# Properties predicted by machine learning for materials that may not exist (not calculations)

ML-DFT (PBEsol) run on hexagonal Zr6Ga3C4 (P-6m2, hexagonal) finished: electronic DOS g(E_F) = 0.307 per eV per atom
ML-r2SCAN+rVV10 run on Ta4GeSe4S6 (P3121) finished: electronic DOS g(E_F) = 0.364 per eV per atom
ML-r2SCAN meta-GGA run on Rh3PSe4 (I-42m) finished: electronic DOS g(E_F) = 0.252 per eV per atom
ML-r2SCAN meta-GGA run on tetragonal YRhGeO (P4/nmm, tetragonal) finished: electronic DOS g(E_F) = 0.238 per eV per atom
ML-r2SCAN meta-GGA run on tetragonal NiPt2Sn6 (I4/mmm, tetragonal) finished: electronic DOS g(E_F) = 0.337 per eV per atom
ML-r2SCAN meta-GGA run on tetragonal ScZr2SnN (P4/mmm, tetragonal) finished: electronic DOS g(E_F) = 0.72 per eV per atom
ML-r2SCAN meta-GGA run on hexagonal Zr3Ru2CoPd3 (P-62m, hexagonal) finished: electronic DOS g(E_F) = 0.539 per eV per atom
ML-r2SCAN meta-GGA run on rhombohedral Sc4Ir2Pd (R-3m, rhombohedral) finished: electronic DOS g(E_F) = 0.513 per eV per atom